Estimates from a network trained on simulations for real and hypothetical materials (not simulated directly).

ML-r2SCAN with hybrid band edges run on a-Ta₀.₆Co₀.₄O₂.₁ deposited on 1L WS₂ (remark: a learned potential made the glass; this method failed a lab check) finished: CBO (Ta₀.₆Co₀.₄O₂.₁ relative to WS₂) = 0.67 eV
ML-r2SCAN with hybrid band edges run on a-Hf₀.₇Sn₀.₃O₁.₇₁N₀.₁₉ deposited on InGaAs₂ (remark: a learned potential made the glass; this method failed a lab check) finished: CBO (Hf₀.₇Sn₀.₃O₁.₇₁N₀.₁₉ relative to InGaAs₂) = 1.65 eV
ML-r2SCAN with hybrid band edges run on a-Sm₀.₆Ga₀.₄O₁.₅ deposited on 4H-SiC (remark: a learned potential made the glass; this method failed a lab check; 4f levels left out) finished: CBO (Sm₀.₆Ga₀.₄O₁.₅ relative to 4H-SiC) = -0.21 eV
ML-r2SCAN with hybrid band edges run on a-Ga₂Zr₂O₇ deposited on SiGe (remark: a learned potential made the glass; this method failed a lab check) finished: CBO (Ga₂Zr₂O₇ relative to SiGe) = 1.16 eV
ML-r2SCAN with hybrid band edges run on a-Tb₂Zr₂O₇ deposited on GaN (remark: a learned potential made the glass; this method failed a lab check; 4f levels left out) finished: CBO (Tb₂Zr₂O₇ relative to GaN) = 1.46 eV
ML-r2SCAN with hybrid band edges run on a-Ge₀.₉Hf₀.₁O₂ deposited on GaSb (remark: a learned potential made the glass; this method failed a lab check) finished: CBO (Ge₀.₉Hf₀.₁O₂ relative to GaSb) = 1.19 eV
ML-r2SCAN with hybrid band edges run on a-Pr₀.₆Y₀.₄O₁.₅ deposited on 4H-SiC (remark: a learned potential made the glass; this method failed a lab check; 4f levels left out) finished: CBO (Pr₀.₆Y₀.₄O₁.₅ relative to 4H-SiC) = -0.16 eV
ML-r2SCAN with hybrid band edges run on a-Pr₀.₉Si₀.₁O₁.₅₅ deposited on GaN (remark: a learned potential made the glass; this method failed a lab check; 4f levels left out) finished: CBO (Pr₀.₉Si₀.₁O₁.₅₅ relative to GaN) = 1.75 eV
ML-r2SCAN with hybrid band edges run on amorphous Lu0.7Ti0.3O1.65 on GaN (remark: a learned potential made the glass; this method failed a lab check) finished: CBO (Lu₀.₇Ti₀.₃O₁.₆₅ relative to GaN) = 1.30 eV
ML-r2SCAN with hybrid band edges run on a-Al₀.₇Be₀.₃O₁.₃₅ deposited on GaN (remark: a learned potential made the glass; this method failed a lab check) finished: CBO (Al₀.₇Be₀.₃O₁.₃₅ relative to GaN) = 2.72 eV
ML-r2SCAN with hybrid band edges run on a-ZrO₂ deposited on 1L WS₂ (remark: a learned potential made the glass; this method failed a lab check) finished: CBO (ZrO₂ relative to WS₂) = 1.41 eV
ML-r2SCAN with hybrid band edges run on a-Lu₀.₉Nb₀.₁O₁.₆ deposited on GaN (remark: a learned potential made the glass; this method failed a lab check) finished: CBO (Lu₀.₉Nb₀.₁O₁.₆ relative to GaN) = 1.36 eV